Estimates from a network trained on simulations (not calculations).

ML-r2SCAN run on a-Si₁₃.₇La₁₂.₆Ta₇.₈O₆₅.₉ (remark: a learned potential made the glass) finished: formation energy = -3.26 eV/atom
ML-r2SCAN run on Ti₂VBO₂(1 1 1) [Cmcm] finished: work function = 3.51 eV